Calculated results with some random noise added

compound, symmetry, case, method, remark, result
wurtzite GaN, No. 186, Mg_Ga-V_Ga associate, approximate HSE06, Mg_Ga–v_Ga(-4) may not be converged; Mg_Ga–v_Ga can rearrange into a lower defect, (-3/-4) level's depth below the conduction band minimum 0.11 eV
cubic AsB, -, Be_B-V_B associate, approximate HSE06, -, (-1/-2) level relative to the valence band maximum 0.9 eV
zinc-blende CdTe, F-43m, As on Te's site next to a vacancy of Cd, approximate HSE06, the host may rearrange around As_Te–v_Cd(-1); As_Te–v_Cd can rearrange into a lower defect, "association energy ((As_Te-V_Cd)^-1 formed from As_Te^-1 + V_Cd^0, positive = bound) 0.16 eV"
baddeleyite-type HfO2, -, Ba_Hf-S_O associate, approximate HSE06, the host may rearrange around Ba_Hf(0), "association energy (neutral pair from neutral constituents, positive = bound) 2.87 eV"
C, Fd-3m, "Mn migration by the interstitial mechanism, diamond-cubic, charge 0, unpaired electrons: 1", approximate HSE06, "If the spin changes on the way, to 3 unpaired electrons, the barrier in r2SCAN could be as low as 1.38 eV; If the spin changes on the way, to 3 unpaired electrons, the barrier in HSE06 could be as low as 0.82 eV", 3D migration energy barrier Em 1.55 eV
A-type La2O3, -, N_O-Zr_La associate, approximate HSE06, a level of Zr_La(0) may be missing, "association energy (neutral pair from neutral constituents, positive = bound) 3.22 eV"
rutile O2Sn, -, N_O-V_O associate, approximate HSE06, -, "association energy ((N_O-V_O)^+1 formed from N_O^0 + V_O^+1, positive = bound) 1.31 eV"
CaF2, Fm-3m, La on Ca's site next to O on F's site, approximate HSE06, -, "association energy ((La_Ca-O_F)^0 formed from La_Ca^+1 + O_F^-1, positive = bound) 0.68 eV"
corundum (Al2O3), -, Ga_Al-H_i associate, approximate HSE06, some electrons of Ga_Al–H_i(-2) may be the host's own, (-1/-2) level relative to the valence band maximum 7.95 eV
w-AlN, -, B_Al-C_N associate, approximate HSE06, B_Al–C_N(+5) has rearranged away from the named sites; B_Al–C_N(+5) may not be converged; C_N(+4) may not be converged, "association energy ((B_Al-C_N)^+5 formed from B_Al^+1 + C_N^+4, positive = bound) 2.8 eV"
Cu, No. 225, "V_Cu-mediated Mg_Cu diffusion, fcc", approximate r²SCAN, -, 3D migration energy barrier Em 0.69 eV
BeO, No. 186, "Co_i diffusion, wurtzite, q = 0, unpaired electrons: 1", approximate r²SCAN, -, Em in the (0 0 1) plane 0.39 eV